formula; space group; functional; product of resistivity and mean free path [×10⁻¹⁶ Ω m²]
CsAu2In3; Pbcn, no. 60; ML-r2SCAN; 30
K3PtIn3Re2; P-62m, no. 189; ML-r2SCAN; 34
Mn2Ni3Pt2; C2/m, no. 12; ML-r2SCAN; 15
Sr2RhAl; Amm2, no. 38; ML-r2SCAN+rVV10; 23
Sr5Ni7Ag2Ru2; P1, no. 1; ML-r2SCAN; 33
Ca3ScAl16C3F; R3m, no. 160; ML-r2SCAN; 27
PdTe5; Cm, no. 8; ML-r2SCAN; 26
La8Zn9Co2Ru2Au3; C2/c, no. 15; ML-r2SCAN; 26
Y3Hf3Mg4Nb4Pd4; P-3m1, no. 164; ML-r2SCAN; 22
Sr2AgIn10; I4/mmm; ML-r2SCAN; 25
Hf4LuIn5; P4/mmm, no. 123; ML-r2SCAN; 14
Ra2HoReO6; Fm-3m, no. 225; ML-r2SCAN; 34